Surrogate-model predictions

{"compound": "cubic Co₂MnSi (110)/tetragonal Hf₂Si (001) interface", "method": "ML-predicted r2SCAN+rVV10", "interfacial work of separation [J m-2]": 4.12}
{"compound": "tetragonal W₂B (001)/tetragonal BaTe₂ (101) interface", "method": "ML-predicted r2SCAN+rVV10", "remark": "this method failed a lab check: work of separation", "interfacial work of separation [J m-2]": 2.61}
{"compound": "WC-type MoP (10-11)/rhombohedral Y₆WO₁₂ (10-11) interface", "method": "ML-predicted r2SCAN+rVV10", "remark": "this method failed a lab check: work of separation", "interfacial work of separation [J m-2]": 1.9}
{"compound": "cubic Nb₃Pt (110)/orthorhombic RbO (011) interface", "method": "ML-predicted r2SCAN+rVV10", "remark": "this method failed a lab check: work of separation", "interfacial work of separation [J m-2]": 0.69}
{"compound": "tetragonal TiAlN₂ (001) [rock salt (100)]/cubic SnF₃ (100) interface", "method": "ML-predicted r2SCAN+rVV10", "remark": "this method failed a lab check: work of separation", "interfacial work of separation [J m-2]": 1.87}
{"compound": "cubic PdCu₃ (111)/monoclinic MgV₂O₆ (10-1) interface", "method": "ML-predicted r2SCAN+rVV10", "remark": "this method failed a lab check: work of separation", "interfacial work of separation [J m-2]": 1.02}
{"compound": "tetragonal W₅Si₃ (110)/hexagonal Nb₄AlC₃ (0001) interface", "method": "ML-predicted r2SCAN+rVV10", "interfacial work of separation [J m-2]": 4.59}
{"compound": "L10 MnPt (110)/orthorhombic Pt₃Ge₂ (001) interface", "method": "ML-predicted r2SCAN+rVV10", "interfacial work of separation [J m-2]": 2.77}
{"compound": "P63/mmc Co(0001) on P63/mmc Ru(0001)", "method": "ML-predicted r2SCAN+rVV10", "interfacial work of separation [J m-2]": 4.7}
{"compound": "α-Pt₂Si (101)/rhombohedral KYS₂ (0001) interface", "method": "ML-predicted r2SCAN+rVV10", "remark": "this method failed a lab check: work of separation", "interfacial work of separation [J m-2]": 0.48}
{"compound": "CsCl-type HoHg (110)/tetragonal Ta₂Si (112) interface", "method": "ML-predicted r2SCAN+rVV10", "interfacial work of separation [J m-2]": 3}
{"compound": "orthorhombic FeB (001)/cubic HoTl (110) interface", "method": "ML-predicted r2SCAN+rVV10", "interfacial work of separation [J m-2]": 3.01}
{"compound": "cubic BaO (100)/chalcopyrite MgGeP₂ (001) interface", "method": "ML-predicted r2SCAN+rVV10", "interfacial work of separation [J m-2]": 1.51}
{"compound": "bcc Ta (100)/WC-type ZrTe (11-20) interface", "method": "ML-predicted r2SCAN+rVV10", "interfacial work of separation [J m-2]": 2.64}
{"compound": "cubic ScPd₃ (111)/cubic LaPt₂ (111) interface", "method": "ML-predicted r2SCAN+rVV10", "interfacial work of separation [J m-2]": 3.34}
{"compound": "orthorhombic CaCl₂ (100)/tetragonal AgInSe₂ (101) interface", "method": "ML-predicted r2SCAN+rVV10", "interfacial work of separation [J m-2]": 0.35}
{"compound": "rhombohedral Ni₃Se₂ (10-11)/orthorhombic TiGe₂ (001) interface", "method": "ML-predicted r2SCAN+rVV10", "interfacial work of separation [J m-2]": 1.83}
{"compound": "hexagonal MoS₂ (0001)/hexagonal GaS (0001) interface", "method": "ML-predicted r2SCAN+rVV10", "interfacial work of separation [J m-2]": 0.29}
{"compound": "tetragonal Mo₅Ge₃ (110)/orthorhombic BeSiN₂ (010) interface", "method": "ML-predicted r2SCAN+rVV10", "remark": "this method failed a lab check: work of separation", "interfacial work of separation [J m-2]": 2.44}
{"compound": "trigonal La₂O₃ (0001)/hexagonal LaBr₃ (10-10) interface", "method": "ML-predicted r2SCAN+rVV10", "interfacial work of separation [J m-2]": 0.46}
{"compound": "Pnma IrSi(010) on I4/mcm Ta2Si(101)", "method": "ML-predicted r2SCAN+rVV10", "interfacial work of separation [J m-2]": 4.15}
{"compound": "X₁-La₂SiO₅ (100)/cubic BeSe (100) interface", "method": "ML-predicted r2SCAN+rVV10", "interfacial work of separation [J m-2]": 1.67}
{"compound": "A15 Nb₃Au (100)/B2 ErMg (100) interface", "method": "ML-predicted r2SCAN+rVV10", "interfacial work of separation [J m-2]": 3.28}
{"compound": "cubic TiIr₃ (110)/orthorhombic Ru₂Si (010) interface", "method": "ML-predicted r2SCAN+rVV10", "interfacial work of separation [J m-2]": 4.95}